| Formula | Symmetry | System | Functional | Formation energy of a close antisite pair [eV] |
|---|---|---|---|---|
| Ba6InO8 | Fm-3m | Ba_In–In_Ba double antisite, charge: 0 | ML-r²SCAN | 1.5 |
| YNiIO6 | P312 | I_Ni–Ni_I double antisite, charge: 0 | ML-r²SCAN | 4.2 |
| stibiocolumbite (NbSbO4) | - | Nb_Sb–Sb_Nb double antisite, charge: 0 | ML-r²SCAN | 2.9 |
| Ba3ScBiSb2 | C2/m | Sc and Bi on each other's sites, charge: 0 | ML-r²SCAN+rVV10 | 3.6 |
| LaPd5Ga2 | Immm | Ga_Pd–Pd_Ga double antisite, charge: 0 | ML-r²SCAN | 1.1 |
| B20-type MnGe | - | Mn_Ge–Ge_Mn double antisite, charge: 0 | ML-r²SCAN | 1.8 |
| HgZn3Te4 | P-43m | Hg_Zn–Zn_Hg double antisite, charge: 0 | ML-r²SCAN+rVV10 | 0.0 |
| YSF | P4/nmm | F_S–S_F double antisite, charge: 0 | ML-r²SCAN | 2.2 |
| SrPt3O4 | Pm-3n | Pt_Sr–Sr_Pt double antisite, charge: 0 | ML-r²SCAN | 5.4 |
| MgAgAu | Imm2 | Ag and Au on each other's sites, charge: 0 | ML-r²SCAN | 0.1 |
| ScLa3N4 | Cm | La_Sc–Sc_La double antisite, charge: 0 | ML-r²SCAN | 0.4 |
| Si(ThN2)2 | Pn-3m | Th_N–N_Th double antisite, charge: 0 | ML-r²SCAN | 10.6 |
| GaRh2 | Pnma | Rh_Ga–Ga_Rh double antisite, charge: 0 | ML-r²SCAN | 1.4 |
| BaIr2BeB | Fmm2 | Ir_Be–Be_Ir double antisite, charge: 0 | ML-r²SCAN | 1.9 |
| Hf4YN4 | I4/m | Hf_Y–Y_Hf double antisite, charge: 0 | ML-r²SCAN | 0.2 |
| LaAuSn | P63mc | Au_Sn–Sn_Au double antisite, charge: 0 | ML-r²SCAN | 1.3 |
| Mo3HSF23 | P42mc | Mo and S on each other's sites, charge: 0 | ML-r²SCAN | 0.5 |
| RbCaLaZn4S4 | P1 | S_Zn–Zn_S double antisite, charge: 0 | ML-r²SCAN | 2.5 |
| EuRh2P2 | I4/mmm | Eu_Rh–Rh_Eu double antisite, charge: 0 | ML-r²SCAN | 4.8 |
| TiGeF6 | P2/c | Ge and Ti on each other's sites, charge: 0 | ML-r²SCAN+rVV10 | 1.9 |
| La4SnBiN | Cmcm | Sn_Bi–Bi_Sn double antisite, charge: 0 | ML-r²SCAN | 0.0 |
| MnRhP | P-62m | Mn_Rh–Rh_Mn double antisite, charge: 0 | ML-r²SCAN | 0.7 |
| C5H13NO7 | P21 | C_N–N_C double antisite, charge: 0 | ML-r²SCAN+rVV10 | 0.8 |
| Cu3BiSe4 | I-42m | Bi_Cu–Cu_Bi double antisite, charge: 0 | ML-r²SCAN | 0.8 |
| Sb2S3 | C2/m | Sb and S on each other's sites, charge: 0 | ML-r²SCAN+rVV10 | 2.2 |
| CrCoNi6 | Amm2 | Co and Ni on each other's sites, charge: 0 | ML-r²SCAN | -0.2 |
| MnS2 | Pa-3 | S_Mn–Mn_S double antisite, charge: 0 | ML-r²SCAN | 4.4 |
| Hf3Th2Mo11C15 | Pnma | Hf_Mo–Mo_Hf double antisite, charge: 0 | ML-r²SCAN | 0.8 |
| Sr4Sb2O9 | P63/m | Sb_Sr–Sr_Sb double antisite, charge: 0 | ML-r²SCAN | 4.0 |
| Li2Mo4O13 | P-1 | Li and Mo on each other's sites, charge: 0 | ML-r²SCAN | 2.7 |
| In3Ga7 | P4/n | Ga and In on each other's sites, charge: 0 | ML-r²SCAN | 0.1 |
| PrLiSn | P63mc | Li and Sn on each other's sites, charge: 0 | ML-r²SCAN | 1.9 |